Values estimated by a neural network (not simulated directly).

| Compound | Symmetry | System | Functional | Remark | Result |
|---|---|---|---|---|---|
| HgDyO2 | C2/m, #12 | (201) slab | ML-r2SCAN | 4f levels left out | IP 5.75 eV |
| HgBaTe2 | P-4m2, #115 | Li(Hg) | ML-HSE06 | further charges may be stable | (0/-) thermodynamic transition level above the valence band edge 0.06 eV |
| KHBr2 | P21/c, #14 | - | ML-r2SCANh | - | ion-clamped dielectric constant 2.52 |
| Ti-Si-O-N glass (cation ratio Ti:Si = 77:23, N/(N+O) = 0.39) | - | - | ML-HSE06 | a learned potential made the glass | estimated band gap (tail states included) 2.76 eV |
| amorphous SiO2–HfO2 dielectric stack incorporating a layer of Ac–Sr–O with cation fractions of 50% Ac and 50% Sr | - | - | ML-r2SCAN | a learned potential made the glass; this method failed a lab check; the HfO2 is largely crystalline | threshold voltage shift -0.920 V |
| a-Ge0.9Ga0.1O1.95 deposited on GaN | - | - | ML-r2SCAN with hybrid band edges | a learned potential made the glass; this method failed a lab check | conduction band step from GaN to Ge0.9Ga0.1O1.95 0.90 eV |
| Ba8Ca4Sn10SeO31 | R-3m, #166 | - | ML-r2SCAN | - | E_f -2.46 eV per atom |
| P-4m2 AlInP2(100) [zincblende (110)] on I-42d MgGeP2(001) | - | - | ML-r2SCAN+rVV10 | this method failed a lab check | work of separation 1.48 J m-2 |